At the ML-r²SCAN+rVV10, from the Fermi surface level, Nb₄CTe₄ in Pbam shows a mean plasma frequency of 1.70 eV.

At the ML-r²SCAN level, Y₂Co₂SnGeC in C2/m shows an intraband plasma frequency of 2.57 eV.